## Mg₂SeTe in No. 166
ML-r2SCAN results
static εr: 19.3

## Sr2CaWO6 in Fm-3m
ML-r2SCAN results
static εr: 35.2

## MnAl₄B₂O₁₀ in No. 14
ML-r²SCAN+U and PBEsol+U results
static εr: 9.4

## Mg₃TeO₆ in No. 148
ML-r2SCAN results
static εr: 9.1

## YOF in No. 166
ML-r2SCAN results
static εr: 11.9

## delta1-LiZnPO₄
ML-r2SCAN results
static εr: 5.49

## C₆H₄BF₃O₂ in No. 2
ML-r²SCAN and r²SCAN+rVV10 results
static εr: 3.67

## SrPtTeO₆ in No. 149
ML-r²SCAN+U and HSE06 results
static εr: 8.6

## Cs₂K₂TaZnCrTe₇ in No. 7
ML-r²SCAN and r²SCAN+rVV10 results
static εr: 9.6

## CaSiN₂ in No. 64
ML-r2SCAN results
static εr: 15.1

## V2W2O11 in Amm2
ML-r2SCAN results
static εr: 55.9

## BaCu(SeO₄)₂ in No. 148
ML-r²SCAN+U and HSE06 results
static εr: 9.3